1. a-Sb0.08Te0.19Se0.73: an ML model of a learned potential specific mass 4.75 g/cc
2. amorphous Al39Sc38As18Ta5 oxide: an ML model of a learned potential specific mass 3.83 g/cc